At the ML-r2SCAN+rVV10 with HSE06 band edges level, a Re (0001)/CaTiO₃ (001) stack shows an n-SBH of 0.17 eV.
At the ML-r2SCAN+rVV10 with HSE06 band edges level, Pt(001) on YTaO4(010) (M′-fergusonite structure) shows an n-SBH of 1.87 eV.
At the ML-r2SCAN+rVV10 with HSE06 band edges level, a Ga (010)/Hf-terminated SrHfO₃ (010) stack shows an n-SBH of 2.36 eV.
According to ML-r2SCAN+rVV10 with HSE06 band edges, a CuAu (101)/SnO₂ (100) stack has an n-SBH of -0.32 eV.